Estimates, from a fitted model

# ML-estimated elastic stiffness c_44 [GPa]; ML-estimated bulk modulus [gigapascals]; ML-estimated volume per atom V₀ [Å³]
MgH$_{1.83}$F$_{0.17}$ (space group P4$_2$/mnm, No. 136) | 33, 57, 10.0
CrCoCu | 110, 160, 11.7
Pb$_3$FeNb$_2$O$_9$ | 47, 110, 13.4
Rb$_3$N | 1.6, 10, 44
Er0.8Ta0.2Al3 | 68, 90, 18.6
Fe$_{2.49}$Ni$_{1.51}$ | 100, 130, 11.9
SbTaSn (space group Im-3m, No. 229) | 57, 120, 22
B$_{0.1}$C$_{0.9}$ | 260, 320, 6.6
Br0.9975B0.0025 | 4.7, 7.1, 34
ScRh$_2$B$_2$Sb | 65, 180, 13.7
MgAl$_2$ (space group P6$_3$/mmc, No. 194) | 24, 61, 18.6
NdNi2B2N | 75, 190, 11.2
F$_2$ | 1.7, 4.0, 15.2
Li$_2$NaBiCl$_6$ | 12, 22, 24
AlCoCr | 110, 150, 12.3
SrZrF$_6$ | 14, 41, 16.0
HoF0.6Fe9.4V2 | 80, 150, 13.1
Rb$_2$SnGaAs$_3$ | 11, 24, 31
KN | 7.5, 21, 22
Ni0.19Pt0.81 | 100, 260, 14.3
CeO$_6$ | 12, 27, 15.4
Ge$_7$Ir$_5$ | 66, 170, 16.1
Ca$_5$HSb$_3$O$_{12}$ | 49, 110, 12.8
Pd$_8$SnW | 80, 180, 15.0